Neural-network predictions

[ML-r2SCAN+rVV10 with HSE06 band edges] Pnma Sb2S3 (100) on top of F-43m BP (111)B, lattice match 2: valence band offset (Sb2S3 relative to BP) = -0.6 eV
[ML-r2SCAN+rVV10 with HSE06 band edges] Bi2Se2S in Pnma, C incorporated on the Bi sublattice (C_Bi), growth conditions most conducive to defect formation (remark: further charges may be stable): formation energy with the Fermi level at midgap = 2.9 eV
[ML-r²SCAN] Pd5Zn(100) surface in Fd-3m: work function φ = 4.9 eV
[ML-r2SCAN+rVV10] Li3CePu2Se6 in P1: estimated energy band gap = 0.4 eV